Task: estimate the ML-r2SCAN+rVV10 result for the monolayer Sb2Te3/As (0001) interface.
Answer: rigid work of separation 0.3 J m-2

Q: What does ML-r2SCAN+rVV10 give for paired Pd-on-Se and Se-on-Pd antisites in monoclinic ordered PdTe1.6Se0.4 (No. 8) (charge: 0)?
A: The E_f (close antisite pair) is 1.2 eV.

Q: What does ML-r2SCAN with HSE06 band edges give for IrSi on Ge(001) (remark: this method failed a lab check)?
A: The n-type barrier height is 0.6 eV.

Q: What does ML-r2SCAN+U+rVV10 give for rhombohedral Sr3MnI8 (No. 166)?
A: The effective hole mass is 1.6 m_0.

Q: What does ML-DFT (r2SCAN) give for orthorhombic HfNbC (No. 31)?
A: The estimated bandgap energy is 0.0 eV.

Q: What does ML-r2SCAN+rVV10 give for cubic BaMoO3 (110) deposited on hexagonal Ti5Si3 (0001) (remark: this method failed a lab check)?
A: The ideal work of separation is 2.8 J m-2.

Q: What does ML-DFT (r2SCAN) give for amorphous Hf89Si7In4 oxide (remark: a learned potential made the glass)?
A: The static relative permittivity is 18.

Task: estimate the ML-r2SCAN+rVV10 result for GeO2 (110) (rutile type) with a Cr (110) overlayer (remark: this method failed a lab check).
Answer: ideal work of separation 2.3 J m-2

Task: estimate the ML-DFT (r2SCAN) result for rhombohedral K6Na3In3PbF20 (No. 146).
Answer: electronic dielectric permittivity εel (r2SCAN meta-GGA) 2.1

Task: estimate the ML-DFT (PBEsol) result for monoclinic Ni5Si2 (No. 15).
Answer: bulk elastic modulus 221 GPa

Task: estimate the ML-r2SCAN with HSE06 band edges result for Cl on O's site in SbP2O7 (P21) (in the growth that favours it most) (remark: further charges may be stable).
Answer: formation energy for EF in the middle of the band gap 1.9 eV

Q: What does ML-r2SCAN with HSE06 band edges give for PdZn on top of GaN (000-1) (remark: this method failed a lab check)?
A: The n-type barrier height is 1.9 eV.

Task: estimate the ML-DFT (r2SCAN) result for tetragonal La2O2Se (lanthanum oxyselenide) (No. 139).
Answer: E_f -3.4 eV per atom

Task: estimate the ML-DFT (r2SCAN) result for paired Hf-on-Ca and Ca-on-Hf antisites in tetragonal CaHf4MgO10 (No. 89) (charge: 0).
Answer: E_f (close antisite pair) 1.0 eV

Task: estimate the ML-r2SCAN with HSE06 band edges result for the Ru(Zn) defect in monoclinic Mg2ZnO3 (No. 11) (remark: further charges may be stable).
Answer: trap level Et − Ev (1+/0) 3.1 eV

Task: estimate the ML-r2SCAN+rVV10 result for amorphous Te55La26Ga19 oxide (remark: a learned potential made the glass).
Answer: tensile modulus 51 GPa

Task: estimate the ML-r2SCAN+D3 result for a-S0.74Ga0.18As0.08 (remark: a learned potential made the glass).
Answer: estimated bandgap energy with band tails omitted 1.7 eV

Task: estimate the ML-DFT (r2SCAN) result for Sr and Au on each other's sites in SrAu2Sb2 (P4/nmm) (charge: 0).
Answer: E_f (close antisite pair) 2.5 eV

Q: What does ML-r2SCAN+rVV10 give for a-Si0.47Ti0.28Y0.25O1.88 (remark: a learned potential made the glass)?
A: The density (d) is 3.5 g/cm3.

Task: estimate the ML-DFT (r2SCAN) result for Ca2YCu (Amm2).
Answer: estimated bandgap energy 0.0 eV

Task: estimate the ML-DFT (r2SCAN) result for MgCd10Se10S6 (Cm).
Answer: electronic dielectric permittivity εel (r2SCAN meta-GGA) 6.4

Task: estimate the ML-DFT (r2SCAN) result for triclinic KAg3Cd(CN)6 (No. 2).
Answer: isotope-pure κph at T = 300 K, averaged over directions (BTE, r2SCAN) 0.8 W m-1 K-1

Task: estimate the ML-HSE06, on the structure from r2SCAN+U result for MgScF5 (C2/c).
Answer: optical dielectric constant 2.1

Task: estimate the ML-RPBE result for the (112) face of tetragonal Pd2HfAl (No. 139).
Answer: Ead of H using RPBE -0.4 eV